Estimates for ideal, clean interfaces

According to estimated r2SCAN+rVV10, a silver(110)/ZrPtGe(001) junction has a work of separation per unit area of 2.34 J m⁻².

According to estimated r2SCAN+rVV10, a zinc(0001)/RbTmO2(10-11) junction (remark: this method failed a lab check: work of separation) has a work of separation per unit area of 0.42 J m⁻².

At the estimated r2SCAN+rVV10 level, an Y3Ge5(010)/trigonal silica(10-10) junction (remark: this method failed a lab check: work of separation) shows a work of separation per unit area of 2.65 J m⁻².

At the estimated r2SCAN+rVV10 level, a chromium monoboride (010)/GeAsSe(001) junction (remark: this method failed a lab check: work of separation) shows a work of separation per unit area of 2.06 J m⁻².

According to estimated r2SCAN+rVV10, Pt3Sn(111) on ruthenium dioxide (100) (remark: this method has passed no lab check, and failed one on pairs that react) has an interface separation energy of 1.46 J m⁻².

According to estimated r2SCAN+rVV10, a strontium(0001)/erbium oxyselenide (0001) junction (remark: this method failed a lab check: work of separation) has a work of separation per unit area of 1.13 J m⁻².

According to estimated r2SCAN+rVV10, an iron monoboride (210)/dihafnium sulfide (0001) junction has a work of separation per unit area of 4.18 J m⁻².

According to estimated r2SCAN+rVV10, C2/m CuAl(10-1) on P4/nmm AgLaOS(001) (remark: this method failed a lab check: work of separation) has a work of separation per unit area of 2.11 J m⁻².

At the estimated r2SCAN+rVV10 level, a PtCoO2(0001)/CaZn2As2(10-11) junction (remark: this method failed a lab check: work of separation) shows a work of separation per unit area of 3.06 J m⁻².

At the estimated r2SCAN+rVV10 level, a tungsten diphosphide (010)/aluminum antimonide (100) junction (remark: this method failed a lab check: work of separation) shows a work of separation per unit area of 1.3 J m⁻².

According to estimated r2SCAN+rVV10, CuZn(110) on Mo-terminated trimolybdenum silicide (001) (remark: this method has passed no lab check, and failed one on pairs that react) has an interface separation energy of 3.09 J m⁻².

At the estimated r2SCAN+rVV10 level, a cesium hexachloroplumbate(IV) (111)/cesium oxide (0001) junction shows a work of separation per unit area of 0.58 J m⁻².

According to estimated r2SCAN+rVV10, a SrTl(110)/Pd3Sn(111) junction has a work of separation per unit area of 2.06 J m⁻².

At the estimated r2SCAN+rVV10 level, a Ni3Ge(111)/silicon ditelluride (0001) junction shows a work of separation per unit area of 1.58 J m⁻².

According to estimated r2SCAN+rVV10, a PtIn2(111)/strontium tungstate (001) junction (remark: this method failed a lab check: work of separation) has a work of separation per unit area of 0.49 J m⁻².

At the estimated r2SCAN+rVV10 level, a lithium peroxide (10-10)/indium niobate (110) junction shows a work of separation per unit area of 0.68 J m⁻².

At the estimated r2SCAN+rVV10 level, a SrMg2As2(0001)/thallium iodide (010) junction shows a work of separation per unit area of 0.41 J m⁻².

At the estimated r2SCAN+rVV10 level, P63/m Nb3S4(11-20) on R-3m Bi(01-12) shows a work of separation per unit area of 0.61 J m⁻².

At the estimated r2SCAN+rVV10 level, an YAg(100)/tungsten diselenide (0001) junction (remark: this method failed a lab check: work of separation) shows a work of separation per unit area of 1.3 J m⁻².

According to estimated r2SCAN+rVV10, a TmMg(110)/PrCd(111) junction has a work of separation per unit area of 1.9 J m⁻².

According to estimated r2SCAN+rVV10, a lutetium(10-10)/MgAl2C2(0001) junction (remark: this method failed a lab check: work of separation) has a work of separation per unit area of 2.22 J m⁻².

At the estimated r2SCAN+rVV10 level, an indium arsenide (110)/BaAgP(10-12) junction shows a work of separation per unit area of 1.11 J m⁻².

According to estimated r2SCAN+rVV10, Fm-3m ZrC(100) on Fm-3m HfB12(100) has a work of separation per unit area of 3.27 J m⁻².

At the estimated r2SCAN+rVV10 level, a SmRh(110)/LuIr2(110) junction shows a work of separation per unit area of 3.63 J m⁻².

According to estimated r2SCAN+rVV10, I-4 Zr3Te(100) on P-4m2 Ga2AsP(001) [zincblende (100)] (remark: this method failed a lab check: work of separation) has a work of separation per unit area of 2.57 J m⁻².

At the estimated r2SCAN+rVV10 level, R-3m PtCoO2(01-12) on P4/mmm MnPt(101) shows a work of separation per unit area of 2.59 J m⁻².

At the estimated r2SCAN+rVV10 level, hafnium(0001) on baddeleyite-structured hafnium oxide (001) (remark: this method failed a lab check: a work of adhesion's change between two substrates) shows an interface separation energy of 2.63 J m⁻².

At the estimated r2SCAN+rVV10 level, a Nb3Te(100)/Pd3B(001) junction shows a work of separation per unit area of 3.55 J m⁻².

According to estimated r2SCAN+rVV10, Fm-3m LaMg3(110) on Fm-3m RbI(110) (remark: this method failed a lab check: work of separation) has a work of separation per unit area of 0.44 J m⁻².

According to estimated r2SCAN+rVV10, an iron(100)/pentatungsten trisilicide (110) junction has a work of separation per unit area of 4.53 J m⁻².

At the estimated r2SCAN+rVV10 level, a gallium phosphide (111)A/mercuric fluoride (111) junction shows a work of separation per unit area of 2.55 J m⁻².

At the estimated r2SCAN+rVV10 level, a RbTbS2(10-14)/MgRh2O4(110) junction shows a work of separation per unit area of 1.64 J m⁻².